# Neural-network predictions for possibly hypothetical materials

(010)-oriented Al3LaO6 surface (space group C2/c, No. 15), from the bulk band edges
functional: ML-r2SCAN
ionization potential: 7.10 eV

(001)-oriented Cs3HO8Se2 surface (space group C2/c, No. 15), from the bulk band edges
functional: ML-r2SCAN
ionization potential: 6.26 eV

(001)-oriented CaHfO8P2 surface (space group C2/m, No. 12), from the bulk band edges
functional: ML-HSE06
ionization potential: 6.19 eV

(010)-oriented BaGe2O5 surface (space group Pnma, No. 62), from the bulk band edges
functional: ML-r2SCAN
ionization potential: 6.49 eV

(0001)-oriented Be2CdN2 surface (space group P-3m1, No. 164), from the bulk band edges
functional: ML-r2SCAN
ionization potential: 3.96 eV

(100)-oriented Gd5La13O28PdRa surface (space group P-1, No. 2), from the bulk band edges
functional: ML-r2SCAN
ionization potential: 3.32 eV

(031)-oriented Ba2S3Sr surface (space group Immm, No. 71), from the bulk band edges
functional: ML-HSE06
ionization potential: 4.94 eV

(100)-oriented FHMnO surface (space group Pnma, No. 62), from the bulk band edges
functional: ML-HSE06
ionization potential: 5.85 eV

(102)-oriented Gd2MoO6 surface (space group I-42m, No. 121), from the bulk band edges
functional: ML-r2SCAN
ionization potential: 6.90 eV

(010)-oriented F7PuRb2 surface (space group C2/c, No. 15), from the bulk band edges
functional: ML-HSE06
ionization potential: 8.09 eV

(001)-oriented Ag2BeSe4Sn surface (space group I-42m, No. 121), from the bulk band edges
functional: ML-r2SCAN
ionization potential: 4.72 eV

(310)-oriented Bi2Cs2InNa surface (space group Ibam, No. 72), from the bulk band edges
functional: ML-HSE06
ionization potential: 3.17 eV